Estimates for ideal, clean interfaces

formula	method	remark	work of separation [J/m²]
tetragonal NbP (001) on top of 413 MAX phase AlTi4N3 (0001)	surrogate r2SCAN+rVV10	-	4.56
hexagonal Be (10-10) on top of cubic Fe4N (110)	surrogate r2SCAN+rVV10	-	4.1
CsCl-type TmTl (111) on top of tetragonal Ti5Si4 (100)	surrogate r2SCAN+rVV10	-	2.61
anti-ThCr2Si2-type La2BiO2 (103) on top of fcc Au (110)	surrogate r2SCAN+rVV10	-	1.52
P4132 Mo3Al2C(110) on Fm-3m LiBr(110)	surrogate r2SCAN+rVV10	this method failed a lab check: work of separation	0.61
Ga (010)/CaTiO3 (100)	surrogate r2SCAN+rVV10	this method failed a lab check: a work of adhesion's change between two substrates	0.83
orthorhombic ZrGe2 (010) on top of cubic RuSi (100)	surrogate r2SCAN+rVV10	this method failed a lab check: work of separation	3.12
hexagonal NdGa2 (0001) on top of β-W (100)	surrogate r2SCAN+rVV10	-	3.95
orthorhombic Y3Ge5 (001) on top of fcc Cu (100)	surrogate r2SCAN+rVV10	-	2.3
I-4 BAsO4(100) on P212121 Ag2SiO3(001)	surrogate r2SCAN+rVV10	-	1.67
orthorhombic LaYO3 (001) on top of rhombohedral Tl2O (0001)	surrogate r2SCAN+rVV10	-	0.55
hexagonal FeSn (20-21) on top of L10 MnPt (101)	surrogate r2SCAN+rVV10	-	2.72
P6/mmm NbB2(11-20) on Pm-3m CoAl(110)	surrogate r2SCAN+rVV10	-	3.84
tetragonal CrO2 (110) on top of cubic InP (110)	surrogate r2SCAN+rVV10	this method failed a lab check: work of separation	1.02
Pm-3n V3Ge(100) on Fd-3m MgCu2(100)	surrogate r2SCAN+rVV10	-	3.49
β-BeO2H2 (001) on top of rhombohedral GeTe (11-20)	surrogate r2SCAN+rVV10	-	0.34
Al (111)/RuB2 (210)	surrogate r2SCAN+rVV10	this method has passed no lab check, and failed one on pairs that react	2.74
L12 HfIr3 (100) on top of orthorhombic antiperovskite Ba3GeO (010)	surrogate r2SCAN+rVV10	this method failed a lab check: work of separation	1.56
α-Ga (111) on top of hexagonal WSe2 (0001)	surrogate r2SCAN+rVV10	this method failed a lab check: work of separation	0.47
hexagonal AuSn (10-10) on top of hexagonal Zr5Al3C (10-10)	surrogate r2SCAN+rVV10	-	2.86
hexagonal PtSn (10-10) on top of tetragonal InGaP2 (100) [zincblende (110)]	surrogate r2SCAN+rVV10	this method failed a lab check: work of separation	1.74
hexagonal Sc5Ge3 (10-10) on top of cubic GaAs (110)	surrogate r2SCAN+rVV10	this method failed a lab check: work of separation	2.09
P42/mnm IrO2(110) on Fm-3m Ag(100)	surrogate r2SCAN+rVV10	-	1.79
cubic RhSi (110) on top of CsCl-type NdZn (111)	surrogate r2SCAN+rVV10	-	2.9
hexagonal Ti (10-10) on top of monoclinic Ga2O3 (100)	surrogate r2SCAN+rVV10	this method failed a lab check: work of separation	2.27
L12 ThRh3 (110) on top of hexagonal Pt2Ge (10-11)	surrogate r2SCAN+rVV10	-	3.79
tetragonal ZrH2 (112) on top of tetragonal BaTiO3 (110)	surrogate r2SCAN+rVV10	this method failed a lab check: work of separation	1.92
hexagonal TaB2 (10-11) on top of cubic BeSe (110)	surrogate r2SCAN+rVV10	this method failed a lab check: work of separation	0.72
Fdd2 PdF4(110) on P63/mmc MoSe2(0001)	surrogate r2SCAN+rVV10	-	0.61
fcc Pd (100) on top of cubic MgAl2O4 (100)	surrogate r2SCAN+rVV10	this method failed a lab check: work of separation	1.47
hexagonal LaGa2 (10-12) on top of half-Heusler NbFeSb (110)	surrogate r2SCAN+rVV10	this method failed a lab check: work of separation	2.45
tetragonal Ba3SiO5 (001) on top of SiO2 (001) (I-42d)	surrogate r2SCAN+rVV10	-	2.76